compound	symmetry	case	functional	remark	result
monoclinic Ba₂TiO₄	-	Nb substitutional on Ti	ML-r2SCAN with HSE06 band edges	further charges may be stable	(+/0) CTL above the VBM 4.6 eV
La₅PuInCo₄O₂₀	P312, no. 149	-	ML-r2SCAN+U	-	effective mass (holes) 7 m₀
two-layer WNCl₃ slab	-	-	ML-r2SCAN+rVV10	this method failed a lab check	separation energy per unit area 0.18 J/m2
Ti₆O(10-11) (P-31c)/GeTe(100) (Fm-3m)	-	-	ML-r2SCAN+rVV10 with HSE06 band edges	this method failed a lab check	n-type Schottky barrier 0.3 eV
Ga₂Mo₃O₁₂	R-3c, no. 167	-	ML-r2SCAN+U	-	B_0 48 GPa
amorphous silicon yttrium aluminum oxynitride (Si₀.₅₃Y₀.₃₃Al₀.₁₄O₁.₀₅₄N₀.₄₇₄)	-	-	an ML model of a learned potential	-	specific mass 3.7 g/cm³
CoSi2 on GaSb(001)	-	-	ML-r2SCAN meta-GGA	-	interfacial energy 1.4 J/m2
Mn₈Au₇	P-1, no. 2	-	ML-r2SCAN meta-GGA	-	E_form -0.3 eV atom⁻¹
Mo alloyed with Sn (T = 650 K)	-	-	ML-r2SCAN meta-GGA	-	Gibbs energy of GB segregation -0.9 eV
Pbcn Rh2S3(010) on P21/c SrBiO3(010)	-	-	ML-r2SCAN+rVV10	this method failed a lab check	work of separation per unit area 1.6 J/m2
body-centered tetragonal In	-	dilute solid solution of iridium	ML-r2SCAN meta-GGA	-	solution energy E_sol (elemental solute reference) 0.8 eV
amorphous zirconium aluminum lead oxynitride (Zr₀.₄₃Al₀.₃₈Pb₀.₁₉O₁.₂₆N₀.₂₄)	-	-	ML-r2SCAN with HSE06's shift	a learned potential made the glass; this method failed a lab check	estimated E_Tauc 3.6 eV
amorphous Nd₀.₆Pr₀.₄O₁.₅–4H-SiC interface	-	-	ML-r2SCAN with hybrid band edges	a learned potential made the glass; this method failed a lab check; 4f levels left out	conduction band discontinuity (Nd₀.₆Pr₀.₄O₁.₅ relative to 4H-SiC) -0.2 eV
RbNaPrNdTe₂Se₂	P-1, no. 2	-	ML-r2SCAN+rVV10	4f levels left out	estimated band gap E_g 1.7 eV
C₃₁H₂₆Cl₂O₄Be₂	P1, no. 1	-	ML-HSE06 hybrid DFT	-	estimated band gap E_g 3.5 eV
a-Si₀.₆₉Al₀.₂₃Ge₀.₀₈O₁.₈₉	-	-	ML-r2SCAN+rVV10	a learned potential made the glass	gravimetric density 2.5 g/cm³
ordered Y₄Al₀.₅Ga₀.₅Cu₃	Cm, no. 8	-	ML-r2SCAN meta-GGA	-	bulk resistivity at room temperature 105 micro-ohm cm
amorphous Si74Ta17Al9 oxynitride with 34% N	-	-	ML-r2SCAN meta-GGA	a learned potential made the glass	ΔE_form -2.2 eV atom⁻¹
YbSn₃N₃O₁₄	Cc, no. 9	-	ML-B3LYP	-	E_form -1.2 eV atom⁻¹
RhWO₆	P3, no. 143	-	ML-r2SCAN meta-GGA	without LO-TO splitting	maximum zone-center phonon frequency (no LO-TO splitting) 931 cm-1
K₂Ba₁₁C₄N₁₂	Pna2₁, no. 33	-	ML-r2SCAN meta-GGA	-	direction-averaged phonon thermal conductivity of the isotopically pure crystal at room temperature from the Boltzmann transport equation with r2SCAN 0.7 W/(m·K)
Sb3Sn on amorphous SiO2	-	-	ML-r2SCAN meta-GGA	a learned potential made the glass	unrelaxed work of separation 0.0 J/m2
Mg6IrPt	I4/mmm	-	ML-r2SCAN meta-GGA	-	B_0 67 GPa
Ba₃P₄(110) (Fdd2) on a K₃AuO(100) (Pm-3m) substrate, lattice match 2	-	-	ML-r2SCAN+rVV10	this method failed a lab check	work of separation per unit area 0.8 J/m2
amorphous SiO₂/HfO₂ with a mixed-oxide dipole layer (50% Tb, 50% Zr, 3.6×10¹⁴ cations/cm²)	-	-	ML-r2SCAN meta-GGA	a learned potential made the glass; this method failed a lab check; the HfO2 is largely crystalline	threshold voltage shift -0.25 V
Be2GaPN4	Pmn21	Li on Be's site	an ML model of the study of a defect (r2SCAN, against HSE06's band edges, with one trapped carrier's self-interaction removed)	further charges may be stable	defect formation energy at mid-gap under the most favorable growth conditions 0.3 eV
Sn3TiO8	Immm	interstitial O	an ML model of the study of a defect (r2SCAN, against HSE06's band edges)	further charges may be stable	defect formation energy at mid-gap under the most favorable growth conditions 3.4 eV
ordered Ca₀.₂₅Ba₀.₇₅	P6₃/mmc, no. 194	-	ML-r2SCAN meta-GGA	-	shear modulus μ 6 GPa
Hf₄Zn₂GaAgPd₄	P4/mbm, no. 127	-	ML-r2SCAN meta-GGA	-	estimated band gap E_g 0.0 eV
CrB-structured NbB(010)/Au(111) interface	-	-	ML-r2SCAN+rVV10	this method failed a lab check	interface separation energy 3.6 J/m2
SrLi₃LaAl₄Cd₃	P6/mmm, no. 191	-	ML-r2SCAN meta-GGA	-	estimated band gap E_g 0.0 eV
La₅Sn₂As(321) slab	I4/mcm, no. 140	-	ML-r2SCAN meta-GGA	-	electron work function 2.9 eV